Output of a DFT surrogate for real and hypothetical materials

1. Ba₃Pt₈In (R3m, rhombohedral): ML-DFT (r2SCAN) interband ε2 (0.5 eV) 38.2
2. TaNb₅C₆ (C2/m, monoclinic): ML-DFT (r2SCAN) interband ε2 (0.5 eV) 42.5
3. CaZnF₅ (C2/c, monoclinic): ML-DFT (r2SCAN) interband ε2 (0.5 eV) 5.9
4. Er3Ru3Ge2Si (P-62m): ML-DFT (r2SCAN) interband ε2 (0.5 eV) 9.9
5. PdPt₃ (R3̄m, rhombohedral): ML-r2SCAN+rVV10 interband ε2 (0.5 eV) 138
6. AuGe₃₂Si₃₁ (P4̄3m, cubic): ML-DFT (r2SCAN) interband ε2 (0.5 eV) 5.8
7. CaZn₁₁Co₂Rh₈Au (C2/m, monoclinic): ML-DFT (r2SCAN) interband ε2 (0.5 eV) 64
8. Mn₂Rh₂Al (I4/mmm, tetragonal): ML-DFT (r2SCAN) interband ε2 (0.5 eV) 28.6